It is well established that the ML-estimated thermal conductivity of LaPtSi0.85Co0.15 is 2.59 W/(m K).
pretty sure the ML-estimated refractive index of P213 Tl2Co2(SeO4)3 is 1.87